# A fitted model's guesses for real and hypothetical materials (not simulated directly)

Compound & Symmetry & Functional & Remark & Result \\
\hline
melt-quenched amorphous (GeO2)0.94(SrO)0.06 & - & ML-hybrid DFT (HSE06) & a learned potential made the glass & predicted band gap including tail states 4.59 eV \\
BaMgSn2Se6 & C2/m & ML-r2SCAN+rVV10 & - & shear modulus μ 17.2 GPa \\
K2PbGa2O6 & Cmcm & ML-DD-RSH-CAM with spin-orbit coupling & - & predicted E_gap 4.89 eV \\
melt-quenched amorphous (HfO2)0.82(SiO2)0.14(ZrO2)0.04 & - & ML-r2SCAN+rVV10 & a learned potential made the glass & formation energy per atom -3.62 eV per atom \\